Compound & Space group & Case & Theory & Remark & (0/1-) charge transition level above the VBM [eV] \\
\hline
MgZrS2 & P63/mmc & Zr vacancy & ML-hybrid DFT (HSE06) & further charges may be stable & 0.19 \\